Learned estimates of DFT results (not first-principles results)

At the ML-HSE06 + spin-orbit coupling level, the GaAs–In0.25Al0.75As0.5P0.5 heterointerface on a (001) AlAs0.5625P0.4375 substrate (remark: this method failed a lab check) shows a valence band step from In0.25Al0.75As0.5P0.5 to GaAs of 0.63 eV.
At the ML-r2SCAN+rVV10 with HSE06 band edges level, Na2S(111) on SnO2(100) shows a valence band step from SnO2 to Na2S of 2.75 eV.
According to ML-r2SCAN+rVV10, amorphous Si41Ca35B24 oxide (remark: a learned potential made the glass) has a mass density (ρ) of 2.60 g/cm3.
At the ML model of a dielectric-dependent hybrid + spin-orbit coupling level, the SrTiO3–BaxCa1−xTiO3 (x = 0.5) heterointerface on a (001) Ba0.5Sr0.5TiO3 substrate (remark: this method failed a lab check) shows a conduction band step from SrTiO3 to Ba0.5Ca0.5TiO3 of -0.11 eV.